Estimates, from a fitted model

For each compound: ML-estimated volume per atom [Å³]; ML-estimated total thermal conductivity [W/m·K]
K2NiH12W2Se14: 20 1.0
CaTi2CuO6 (P21/c): 10.8 2.4
ZrFe0.102Co0.068Se2: 24 1.7
RbPdC2: 24 4.7
Ce1.6La0.4Si3Sr9: 39 0.63
CaK2H12Se2O14: 11.6 1.0
NaNiH10Se2C2: 11.2 1.5
Co3NbO2: 11.0 12